A fitted model's guesses for real and hypothetical materials (not first-principles results):

compound & space group & system & functional & remark & result \\
\hline
OsRh$_2$(130) surface & #63 & - & ML-RPBE & - & RPBE adsorption energy of N -0.6 eV \\
cubic Mg$_2$Sn(110)/γ-AgI(110) & - & - & ML-r²SCAN+rVV10 & this method failed a lab check & ideal work of separation 1.0 J/m2 \\
Co$_3$IrO$_6$ & #146 & neutral O vacancy (VO), oxygen-rich environment & ML-DFT-r2SCAN & - & E$_f$ 3.6 eV \\
Cu$_{16}$B$_{15}$PS$_{32}$ & #81 & - & ML-TASK & - & predicted bandgap 1.7 eV \\
In4SnS7 & Pc & Sb on Sn's site & ML-r²SCAN with HSE06 band edges & further charges may be stable & ε(+1/0) − E$_v$ 2.0 eV \\
amorphous Al44Mg33Ge23 oxide & - & - & an ML model of a learned potential & - & density ρ 3.2 g/cm3 \\
ZnFe2SbO4 & C2/c & - & ML-DFT-HSE06 & - & predicted bandgap 0.0 eV \\
Mg(0001)–ML MoS$_2$ interface & - & - & ML-r²SCAN+rVV10 with HSE06 band edges & this method failed a lab check & Schottky barrier to the conduction band 0.4 eV \\
Ba$_6$Sc$_2$Fe$_4$O$_{15}$ & #8 & - & ML-r²SCAN+U & - & rigidity modulus 51 GPa \\
In0.3125Ga0.6875As/In0.375Al0.625As0.4375P0.5625 on GaAs(110) & - & - & ML-HSE06+SOC & this method failed a lab check & barrier height for holes going from In$_{0.3125}$Ga$_{0.6875}$As to In$_{0.375}$Al$_{0.625}$As$_{0.4375}$P$_{0.5625}$ 0.7 eV \\
NbV$_2$(311) surface & #227 & - & ML-DFT-r2SCAN & - & specific surface energy 2.7 J/m2 \\
junction between In$_{0.4375}$Al$_{0.1875}$Ga$_{0.375}$As$_{0.25}$P$_{0.75}$ and In$_{0.625}$Al$_{0.3125}$Ga$_{0.0625}$P on GaAs(110) & - & - & ML-HSE06+SOC & this method failed a lab check & barrier height for electrons going from In$_{0.4375}$Al$_{0.1875}$Ga$_{0.375}$As$_{0.25}$P$_{0.75}$ to In$_{0.625}$Al$_{0.3125}$Ga$_{0.0625}$P 0.0 eV \\